{"formula": "cubic BaO(100)/cubic MnSe(100) stack", "xc": "ML-r2SCAN+rVV10 with HSE06 band edges", "VBM of BaO relative to MnSe [eV]": -2.41}
{"formula": "Be gate electrode on a-HfSiO4, interfacial oxygen 4.5 nm⁻²", "xc": "ML-r2SCAN", "remark": "a learned potential made the glass", "unrelaxed W_sep [J m⁻²]": 2.26}
{"formula": "Sn4Y12SiS28", "sg": "P1, no. 1", "case": "(001) facet", "xc": "ML-r2SCAN+rVV10", "VBM depth below vacuum [eV]": 6.03}
{"formula": "a-Ge17Si4Sb8Te13Se58", "xc": "an ML model of a learned potential", "mass density [g/cm^3]": 4.34}
{"formula": "Si(110) covered by TiRe", "xc": "ML-r2SCAN with HSE06 band edges", "remark": "this method failed a lab check", "electron Schottky barrier [eV]": 0.34}
{"formula": "CaCF", "sg": "C2/m, no. 12", "xc": "ML-r2SCAN", "effective mass of a hole (m*h) [m_e]": 6.7}
{"formula": "K2HfF6", "sg": "P-3m1", "xc": "ML-r2SCAN", "estimated bandgap energy [eV]": 7.71}
{"formula": "Pb4CaSe5", "sg": "P4/nmm, no. 129", "xc": "ML-r2SCAN and r2SCAN+rVV10", "static k value": 108}
{"formula": "Ba5O6", "sg": "C2/m, no. 12", "xc": "ML-HSE06", "estimated bandgap energy [eV]": 3.41}
{"formula": "monolayer TiS3 on Au(100)", "xc": "ML-r2SCAN+rVV10 with HSE06 band edges", "remark": "this method failed a lab check", "electron Schottky barrier [eV]": 0.25}
{"formula": "amorphous hafnium aluminum lanthanum oxynitride (Al/(Hf+Al+La) = 0.21, La/(Hf+Al+La) = 0.2, N/(N+O) = 0.07)", "xc": "ML-r2SCAN+rVV10", "remark": "a learned potential made the glass", "formation energy [eV atom⁻¹]": -3.50}
{"formula": "Cr2MnAsO8", "sg": "Cmmm, no. 65", "xc": "ML-r2SCAN+U", "bare plasma frequency ωpl [eV]": 1.26}
{"formula": "ZnCu2SiTeSe3", "sg": "P1, no. 1", "case": "(010) facet", "xc": "ML-r2SCAN+rVV10", "surface energy per unit area [J m⁻²]": 0.54}
{"formula": "SnCoSr8", "sg": "P2221, no. 17", "xc": "ML-r2SCAN", "E_form [eV atom⁻¹]": -0.09}
{"formula": "Si6H16Rb2Br4N2", "sg": "P21/c", "xc": "ML-r2SCAN+rVV10", "average electron effective mass [m_e]": 0.85}
{"formula": "Ca2Si2Sb3P", "sg": "C2, no. 5", "case": "(30-1) facet", "xc": "ML-r2SCAN", "surface energy per unit area [J m⁻²]": 0.51}
{"formula": "W4Mo3Ti6Sc3O25", "sg": "C2/m, no. 12", "xc": "ML-r2SCAN+U", "shear modulus G [GPa]": 71}
{"formula": "Cu(001) on top of TiAl-ended antiperovskite-structured Ti3AlC(001)", "xc": "ML-r2SCAN+rVV10", "remark": "this method failed a lab check", "ideal work of separation (W_sep) [J m⁻²]": 3.21}
{"formula": "F-43m AgI(110) on Pmn21 Cu3AsS4(010)", "xc": "ML-r2SCAN+rVV10", "remark": "this method failed a lab check", "separation work [J m⁻²]": 0.28}
{"formula": "Fe14CoSi", "sg": "C2/m", "case": "(13-1) surface", "xc": "ML-r2SCAN", "work function φ [eV]": 4.48}
{"formula": "amorphous SiO2/HfO2 with an oxide layer of 75% Nd and 25% Zr", "xc": "ML-r2SCAN", "remark": "a learned potential made the glass; this method failed a lab check; the HfO2 is largely crystalline", "change in threshold voltage [V]": -0.464}
{"formula": "In2ZnTe4", "sg": "Pn-3, no. 201", "xc": "ML-HSE06", "high-frequency dielectric constant": 8.4}
{"formula": "Zn2SrAs2", "sg": "P-1, no. 2", "xc": "ML-r2SCAN", "static k value": 19.6}
{"formula": "Zn2Cd2Te3S", "sg": "C2, no. 5", "xc": "ML-r2SCAN", "shear modulus G [GPa]": 20.1}
{"formula": "AlAuY", "sg": "P63/mmc, no. 194", "xc": "ML-r2SCAN", "resistivity ρ at 300 K [micro-ohm cm]": 29.0}
{"formula": "CdCs2Cl4", "sg": "I4/mmm, no. 139", "case": "(110) facet, from the bulk band edges", "xc": "ML-r2SCAN+rVV10", "VBM depth below vacuum [eV]": 7.28}
{"formula": "Ag(001) on top of rock salt-structured LiCl(110)", "xc": "ML-r2SCAN+rVV10", "remark": "this method failed a lab check", "ideal work of separation (W_sep) [J m⁻²]": 0.46}
{"formula": "Ga2CuAsSe2", "sg": "I-4m2, no. 119", "case": "carbon-on-selenium substitution, in the growth limit that most favours this defect", "xc": "ML-r2SCAN with HSE06 band edges", "remark": "further charges may be stable", "ΔHf (EF = E_VBM + Eg/2) [eV]": 2.99}
{"formula": "crystalline Ru3W gate electrode on a-HfSiO4, interfacial oxygen 4.5 nm⁻²", "xc": "ML-r2SCAN", "remark": "a learned potential made the glass", "unrelaxed W_sep [J m⁻²]": 1.23}
{"formula": "rhombohedral NaRhO2(0001)/B3 AlSb(100) stack", "xc": "ML-r2SCAN+rVV10", "remark": "this method failed a lab check", "separation work [J m⁻²]": 0.81}
{"formula": "c-BN(001) covered by PdH", "xc": "ML-r2SCAN", "interfacial energy [J m⁻²]": 3.13}
{"formula": "Co5Cr", "sg": "Amm2, no. 38", "case": "(100) facet", "xc": "ML-r2SCAN", "work function φ [eV]": 4.77}